Properties predicted by machine learning for real and hypothetical materials (not calculations).

Formula; Functional; Remark; φ_Bn [eV]
LaOs2 on 6H-SiC(0001); ML-r²SCAN with HSE06 band edges; this method failed a lab check; 0.74
HfGa₃/F-terminated diamond(100) contact; ML-r²SCAN with HSE06 band edges; this method failed a lab check; 0.89
Hf₂Au/AlP(001) contact; ML-r²SCAN with HSE06 band edges; this method failed a lab check; 0.42
PdTe/Si(100) contact, with interfacial Te; ML-r²SCAN with HSE06 band edges; this method failed a lab check; 0.47
VPd₂/ZnS(001) contact; ML-r²SCAN with HSE06 band edges; this method failed a lab check; 1.26
TiGa3 on Si(111), with segregated Mo; ML-r²SCAN with HSE06 band edges; this method failed a lab check; 0.46
YPt₂/AlSb(001) contact; ML-r²SCAN with HSE06 band edges; this method failed a lab check; 0.80
TiPdGe on GaN(000-1); ML-r²SCAN with HSE06 band edges; this method failed a lab check; 0.79
HfPd3 on ZnS(110); ML-r²SCAN with HSE06 band edges; this method failed a lab check; 1.37
Zr₅Pb₃/AlN(101̄0) contact; ML-r²SCAN with HSE06 band edges; this method failed a lab check; 2.36
TiIr/AlGaN₂(0001) contact; ML-r²SCAN with HSE06 band edges; this method failed a lab check; 1.54
Ta₃B₄/GaN(0001̄) contact; ML-r²SCAN with HSE06 band edges; this method failed a lab check; 0.55